A fitted model's guesses (not calculations):

1. single-layer WS$_2$ in contact with ZrSiSe: ML-r2SCAN+rVV10 work per unit area to rigidly separate the interface 0.30 J m⁻²
2. single-layer SnO in contact with Hf(0001): ML-r2SCAN+rVV10 work per unit area to rigidly separate the interface 1.58 J m⁻²
3. single-layer ZrS$_3$ in contact with Cu(111): ML-r2SCAN+rVV10 work per unit area to rigidly separate the interface 1.50 J m⁻²
4. single-layer SnSe$_2$ in contact with NbS$_2$: ML-r2SCAN+rVV10 work per unit area to rigidly separate the interface 0.27 J m⁻²
5. single-layer MoSi$_2$N$_4$ in contact with CoSi$_2$(111): ML-r2SCAN+rVV10 work per unit area to rigidly separate the interface 0.34 J m⁻²
6. single-layer WSSe (S side down) in contact with Ru(10$\bar{1}$1): ML-r2SCAN+rVV10 work per unit area to rigidly separate the interface 1.58 J m⁻²
7. single-layer GaS in contact with NiTe$_2$: ML-r2SCAN+rVV10 work per unit area to rigidly separate the interface 0.24 J m⁻²
8. monolayer SnO on Co(0001): ML-r2SCAN+rVV10 work per unit area to rigidly separate the interface 1.58 J m⁻²